Values estimated by a neural network for possibly hypothetical materials:

At the ML-r2SCAN+rVV10 level, non-crystalline Ga0.23Sb0.2Se0.25S0.32 (remark: a learned potential made the glass) shows an elastic modulus of 30.0 GPa.
At the ML-r2SCAN+rVV10 level, Sr (111) deposited on Ni2Si (101) (remark: this method failed a lab check) shows a work of separation of 2.30 J/m2.